These calculated values have been blurred a little, so none is exact

| formula | symmetry | case | theory | remark | result |
|---|---|---|---|---|---|
| α-Al2O3 | - | La at a site normally held by Al paired with Ca occupying one Al site at nearest-neighbour distance | approximate HSE06 | the host may rearrange around Ca_Al–La_Al(+1) | ε(+1/0) referenced to the valence band edge 0.93 eV |
| rhombohedral perovskite LaAlO3 | - | N on O's site next to N on O's site | approximate HSE06 | - | +3/+2 ionization level above the VBM 2.1 eV |
| diamond cubic Si | Fd-3m | nearest-neighbour configuration of the C_i defect and Bi at a site normally held by Si | approximate HSE06 | at or just beyond a band edge in HSE06 | position of the +2/+1 level above the VBM -0.33 eV |
| β-Si3N4 | P63/m | one Al atom in place of a host Si atom and a single Ti atom replacing Si side by side | approximate HSE06 | - | 0/-1 thermodynamic level (from VBM) 0.33 eV |